Machine-learning estimates, not calculations

We ran surrogate r²SCAN+rVV10 on R-3m PdCoO2(01-15) on Pm-3m YPd3(100) and found that its separation work is 3 J/m2.
When Hf(0001) on MoO2(−101) (tugarinovite structure) is calculated with surrogate r²SCAN+rVV10 (remark: this method has passed no lab check, and failed one on pairs that react), the ideal work of separation (W_sep) is 4 J/m2.
When a Fe (110) (Im-3m)/Rb2PbCl6 (111) (Fm-3m) junction is calculated with surrogate r²SCAN+rVV10 (remark: this method failed a lab check: work of separation), the separation work is 1.9 J/m2.
We ran surrogate r²SCAN+rVV10 on Fd-3m LaNi2(100) on Cmcm Nb2B3(010) and found that its separation work is 3.4 J/m2.
We ran surrogate r²SCAN+rVV10 on Fm-3m PbSe(110) on I4/mcm Ba3SiO5(112) and found that its separation work is 0.7 J/m2.
We ran surrogate r²SCAN+rVV10 on P6/mmm NbB2(0001) on I4/mmm La2O2Te(102) (remark: this method failed a lab check: work of separation) and found that its separation work is 1.2 J/m2.
When Pm-3m LaSn3(100) on R-3m BaNiF6(11-20) is calculated with surrogate r²SCAN+rVV10 (remark: this method failed a lab check: work of separation), the separation work is 3.8 J/m2.
We ran surrogate r²SCAN+rVV10 on a Hf3Te2 (001) (I4/mmm)/CuSbS2 (001) (Pnma) junction (remark: this method failed a lab check: work of separation) and found that its separation work is 0.4 J/m2.